MoIr$_3$ in contact with SiGe(100); ML-DFT (r2SCAN); interface energy: 0.34 J/m²
TiGe2 on ZnS(110); ML-DFT (r2SCAN); interface energy: 0.66 J/m²